{"compound": "BL LuCuAs2S6", "method": "ML-r2SCAN+rVV10", "remark": "this method failed a lab check", "work of adhesion [J m-2]": 0.272}